Approximate values from a learned model for materials that may not exist:

V<sub>3</sub>LaO<sub>9</sub> in C2/c by ML-r²SCAN -> shear modulus 15.8 GPa
Pt<sub>2</sub>RhCo<sub>5</sub> in I4mm, (107) face by ML-r²SCAN -> energy of adsorption of H<sub>2</sub>O (r²SCAN meta-GGA) -0.51 eV
GeSe(001) (Pnma)/BP(110) (F-43m) stack by ML-r2SCAN+rVV10 with HSE06 band edges -> valence-band offset (GeSe minus BP) 0.11 eV
In0.6875Ga0.3125As/Al0.125Ga0.875As0.1875Sb0.8125 on Al0.125Ga0.875P(001) by ML-HSE06 + SOC (remark: this method failed a lab check) -> valence-band offset (In<sub>0.6875</sub>Ga<sub>0.3125</sub>As minus Al<sub>0.125</sub>Ga<sub>0.875</sub>As<sub>0.1875</sub>Sb<sub>0.8125</sub>) -0.70 eV